Approximate values: calculated results with some random noise added.

With exchange and correlation described by approximate PBE0, the binding energy (positive if they attract) (Mg_Hf(-2) + Sr_Hf(-2) → Mg_Hf–Sr_Hf(-4)) for the complex formed by Mg replacing Hf and Sr replacing Hf in ordered Hf0.5Zr0.5O2 (Pc, no. 7, compositionally ordered alloy) is -0.3 eV.
Estimated metastable transition level above valence band (-4/-5) for F on O's site next to W on Hf's site in HfZrO4 (Pc, an ordered alloy) (remark: some electrons of F_O–W_Hf(-5) may be the host's own; F_O–W_Hf(-5) may not be converged) (approximate r2SCAN meta-GGA): about 4.4 eV.
Question: For Sb in Au at 600 K, what is the segregation energy at the deepest site in approximate r2SCAN meta-GGA? Answer: about -0.3 eV.
The value we adopt for the approximate r2SCAN+rVV10 unrelaxed work of separation of 1L-MoTe2 contacted by 1T-TaSe2 is about 0.39 J/m².
The approximate r2SCAN meta-GGA number for the free energy of segregation to grain boundaries of Pd in Ag at 450 K is 0.20 eV.
Property: binding energy (positive if they attract) (C_O(+4) + Cu_i(+1) → C_O–Cu_i(+5)); system: the complex formed by C replacing O and Cu at an interstitial site in monoclinic hafnium dioxide (P2_1/c, no. 14) (remark: C_O–Cu_i(+5) may not be converged; a level of C_O–Cu_i may be missing); approximate PBE0 value: -0.42 eV.
We consider the complex formed by Si replacing Al and Y replacing Al in alpha-aluminium oxide, for which the approximate PBE0 binding energy (positive if they attract) (Si_Al(+1) + Y_Al(0) → Si_Al–Y_Al(+1)) is about -0.24 eV.
Approximate r2SCAN meta-GGA | the a-Al2O3–crystalline Al3Ti interface (remark: a learned potential made the glass) | unrelaxed work of separation | 1.07 J/m²
This section concerns the 2D heterostructure HfSe3/HfSe2 (remark: this method failed a lab check: barrier for holes), whose hole barrier from the lower sheet into the upper in approximate r2SCAN+rVV10 with HSE06 band edges is -0.30 eV.
The approximate r2SCAN meta-GGA functional places the transition level above valence band (+1/0) for C on B's site next to interstitial H in BN (F-43m) at 2.48 eV.
Modelling SiO2(001) (P4_12_12) on spinel MgSc2S4(100) with approximate r2SCAN+rVV10 with HSE06 band edges, one finds that the valence offset (film less substrate) is -2.75 eV.
For diffusion of Ir-site Ag via Ir vacancies in fcc iridium (Fm-3m, no. 225), we find the approximate r2SCAN meta-GGA solute-vacancy binding energy (positive if they attract) to be 0.20 eV.
